Estimated by a model fitted to DFT

1. Re(0001) [P6_3/mmc] on FeAl3Si2(110) [Pbcn]: ML-estimated r²SCAN+rVV10 work of separation W_sep 4.23 J m-2
2. NaO(10-10) [P-62m] on NaScO2(10-14) [R-3m]: ML-estimated r²SCAN+rVV10 work of separation W_sep 1 J m-2
3. NiMnSb(110) [F-43m] on Sr2SnS4(100) [Ama2]: ML-estimated r²SCAN+rVV10 (remark: this method failed a lab check: work of separation) work of separation W_sep 0.98 J m-2
4. PtCoO2(01-12) [R-3m] on Be(0001) [P6_3/mmc]: ML-estimated r²SCAN+rVV10 work of separation W_sep 2.79 J m-2
5. FeNi(001) [P4/mmm] on Ti8Se3(001) [C2/m]: ML-estimated r²SCAN+rVV10 work of separation W_sep 3.45 J m-2
6. Pnnm Zr2Se(010) on P-3m1 La2O2Se(0001): ML-estimated r²SCAN+rVV10 (remark: this method failed a lab check: work of separation) work of separation W_sep 1.44 J m-2
7. PtSe2(0001) [P-3m1] on ZrGe2(001) [Cmcm]: ML-estimated r²SCAN+rVV10 work of separation W_sep 0.79 J m-2
8. Fm-3m TaC(100) on Pnma TiB(101): ML-estimated r²SCAN+rVV10 work of separation W_sep 3.45 J m-2
9. Ni(111) [Fm-3m] on TiO2(110) [P4_2/mnm]: ML-estimated r²SCAN+rVV10 (remark: this method failed a lab check: work of separation) work of separation W_sep 1.27 J m-2
10. GeO2(10-11) [P3_121] on RbCl(100) [Fm-3m]: ML-estimated r²SCAN+rVV10 work of separation W_sep 0.58 J m-2
11. TiAl3(101) [I4/mmm] on GaP(100) [F-43m]: ML-estimated r²SCAN+rVV10 (remark: this method failed a lab check: work of separation) work of separation W_sep 2.53 J m-2
12. NaBr(100) [Fm-3m] on Rb2O(100) [Fm-3m]: ML-estimated r²SCAN+rVV10 work of separation W_sep 0.21 J m-2
13. MnIr(101) [P4/mmm] on ZrGe2(010) [Cmcm]: ML-estimated r²SCAN+rVV10 work of separation W_sep 3.59 J m-2
14. Nb3Pt(110) [Pm-3n] on Ca2Nb2O7(110) [Fd-3m]: ML-estimated r²SCAN+rVV10 (remark: this method failed a lab check: work of separation) work of separation W_sep 1.91 J m-2
15. BiGaO3(100) [Pcca] on ZrO2(100) [Pca2_1]: ML-estimated r²SCAN+rVV10 work of separation W_sep 2.06 J m-2
16. I4/mmm TiAl3(112) on Cmcm Ta3N5(110): ML-estimated r²SCAN+rVV10 (remark: this method failed a lab check: work of separation) work of separation W_sep 1.82 J m-2
17. Xe(111) [Fm-3m] on MoO3(100) [Pnma]: ML-estimated r²SCAN+rVV10 work of separation W_sep 0.14 J m-2
18. Ag(111) [Fm-3m] on ZrS2(0001) [P-3m1]: ML-estimated r²SCAN+rVV10 (remark: this method failed a lab check: work of separation) work of separation W_sep 0.76 J m-2
19. Pm-3m Ti3AlC(100) on P63/mmc Tb(10-10): ML-estimated r²SCAN+rVV10 work of separation W_sep 2.6 J m-2
20. TiB2(0001) [P6/mmm] on IrGe(011) [Pnma]: ML-estimated r²SCAN+rVV10 work of separation W_sep 4.66 J m-2
21. P21/m MoTe2(001) on Cmcm CaAg(010): ML-estimated r²SCAN+rVV10 work of separation W_sep 1.09 J m-2
22. HfRu(100) [Pm-3m] on AgScO2(01-12) [R-3m]: ML-estimated r²SCAN+rVV10 (remark: this method failed a lab check: work of separation) work of separation W_sep 3.48 J m-2
23. KPrS2(10-14) [R-3m] on HfS3(001) [P2_1/m]: ML-estimated r²SCAN+rVV10 work of separation W_sep 0.34 J m-2
24. P63/mmc MnSb(10-10) on Pm-3m LiTl(110): ML-estimated r²SCAN+rVV10 work of separation W_sep 1.13 J m-2